ML estimates for real and hypothetical materials (not simulated directly)

We ran ML-DFT (r2SCAN) on SrCa2Al [P4/mmm] and found that its free-carrier plasma frequency is 3.42 eV.
When triclinic Ag2RuF8 (silver ruthenium fluoride) [P-1, No. 2] is calculated with ML-r2SCAN+rVV10, the free-carrier plasma frequency is 0.89 eV.
When hexagonal Ir3Ge2Te [P-6m2, No. 187] is calculated with ML-DFT (r2SCAN), the free-carrier plasma frequency is 5.48 eV.
When orthorhombic Ba-Ag-Al compound BaAg5Al7 [Imm2, No. 44] is calculated with ML-DFT (r2SCAN), the free-carrier plasma frequency is 4.43 eV.
We ran ML-DFT (r2SCAN) on orthorhombic Hf-Cu-Zn compound HfCu6Zn5 [Cmmm, No. 65] and found that its free-carrier plasma frequency is 4.89 eV.
We ran ML-DFT (r2SCAN) on SrCa3Ga3PtRh [P4/nmm] and found that its free-carrier plasma frequency is 3.07 eV.
When hexagonal Ti6AuSb2 (titanium gold antimonide) [P-62m, No. 189] is calculated with ML-DFT (r2SCAN), the free-carrier plasma frequency is 2.16 eV.
We ran ML-DFT (r2SCAN) on tetragonal Zr6Fe2Si2GeAsRu10 [P-4m2, No. 115] and found that its free-carrier plasma frequency is 2.32 eV.
We ran ML-DFT (r2SCAN) on tetragonal Ti-Ta-Sn compound Ti2TaSn [P4/mmm, No. 123] and found that its free-carrier plasma frequency is 3.41 eV.
When hexagonal V-Cu compound V4Cu3 [P6/mmm, No. 191] is calculated with ML-DFT (r2SCAN), the free-carrier plasma frequency is 3.41 eV.
We ran ML-DFT (r2SCAN) on tetragonal Mg-Mo-Pd compound Mg2MoPd9 [P4/mmm, No. 123] and found that its free-carrier plasma frequency is 3.22 eV.
We ran ML-DFT (r2SCAN) on tetragonal GdFe2Ge2 (gadolinium iron germanide) [I4/mmm, No. 139] and found that its free-carrier plasma frequency is 3.80 eV.
We ran ML-DFT (r2SCAN) on orthorhombic La6Zn9Cu2AgP12 [Cmcm, No. 63] and found that its free-carrier plasma frequency is 2.32 eV.
When Ga16Ag4PdPt3 [P4/m] is calculated with ML-DFT (r2SCAN), the free-carrier plasma frequency is 5.04 eV.
When TiW [P3221] is calculated with ML-DFT (r2SCAN), the free-carrier plasma frequency is 2.88 eV.
When monoclinic V-Rh-Ir compound V6Rh5Ir [C2/m, No. 12] is calculated with ML-DFT (r2SCAN), the free-carrier plasma frequency is 3.28 eV.
We ran ML-DFT (r2SCAN) on trigonal La-Rh-Pd-In compound LaRhPdIn [P-3m1, No. 164] and found that its free-carrier plasma frequency is 4.00 eV.
We ran ML-DFT (r2SCAN) on tetragonal Ba-Sc compound Ba6Sc [P4/nbm, No. 125] and found that its free-carrier plasma frequency is 1.46 eV.
We ran ML-DFT (r2SCAN) on CaSeAl [Cmcm] and found that its free-carrier plasma frequency is 3.02 eV.
When orthorhombic Ag-Al compound AgAl3 [Pmma, No. 51] is calculated with ML-DFT (r2SCAN), the free-carrier plasma frequency is 8.26 eV.
We ran ML-DFT (r2SCAN) on orthorhombic Sr2SiGa3 [Fmmm, No. 69] and found that its free-carrier plasma frequency is 2.48 eV.
When rhombohedral Sc-Ti-Sn compound ScTi6Sn4 [R-3m, No. 166] is calculated with ML-DFT (r2SCAN), the free-carrier plasma frequency is 2.08 eV.
We ran ML-DFT (r2SCAN) on LaRu2GeC [Cmcm] and found that its free-carrier plasma frequency is 3.20 eV.
When orthorhombic Sr-Y-Bi compound SrY5Bi6 [Immm, No. 71] is calculated with ML-DFT (r2SCAN), the free-carrier plasma frequency is 2.61 eV.